Approximate values from a learned model for known or invented materials (not first-principles results):

We ran ML-r2SCAN with HSE06's shift on La0.64Y0.36O1.5 glass (remark: a learned potential made the glass; this method failed a lab check) and found that its predicted Tauc gap is 4.98 eV.
We ran ML-r²SCAN on a Zn3Lu gate electrode on amorphous Al2O3 (remark: a learned potential made the glass) and found that its unrelaxed work of separation is 1.92 J/m².
When tetragonal La3Si [P4_2/n, #86] is calculated with ML-r²SCAN (remark: without LO-TO splitting), the highest zone-center phonon is 201 cm⁻¹.
When monoclinic Ba4Sb2IBr [P2/m, #10] is calculated with ML-r2SCAN+rVV10, the electron effective mass is 0.43 electron masses.
We ran ML-r²SCAN on monoclinic Zn2Si3O8 (100) [C2/m, #12] and found that its ionization energy is 6.16 eV.
When the Sc(0001)/1L-TiS3 junction is calculated with ML-r2SCAN+rVV10 with HSE06 band edges (remark: this method failed a lab check), the electron barrier is -0.05 eV.
When a substitutional In impurity at the Cd site in tetragonal CdZnGe2P4 [I-4, #82] is calculated with ML-DD-RSH-CAM (remark: further charges may be stable), the transition level above valence band (+1/0) is 1.88 eV.
We ran ML-r2SCAN+rVV10 with HSE06 band edges on the TiTe2/1L-HfS2 junction (remark: this method failed a lab check) and found that its electron barrier is 0.29 eV.
We ran ML-r2SCAN+rVV10 with HSE06 band edges on Cmcm LaRh(010) on P-421m BaS3(100) (remark: this method failed a lab check) and found that its electron barrier is 0.87 eV.
We ran ML-r2SCAN0 on K4Re2O9 [P1] (remark: without LO-TO splitting) and found that its highest zone-center phonon is 986 cm⁻¹.
We ran ML-r²SCAN on trigonal Sc9In6Se10S10 [P-3, #147] and found that its predicted band gap is 0.00 eV.
When Ge5C2F2 [P-1] is calculated with ML-r2SCAN+rVV10 (remark: without LO-TO splitting), the highest zone-center phonon is 841 cm⁻¹.